These calculated values have been blurred a little, so none is exact

approximate DFT-HSE06 predicts that Si on Hf's site next to Y on Hf's site in monoclinic HfO2 [P21/c] (remark: the host may rearrange around Si_Hf–Y_Hf(+1)) has a (2+/+) thermodynamic transition level above the valence band edge of 0.01 eV.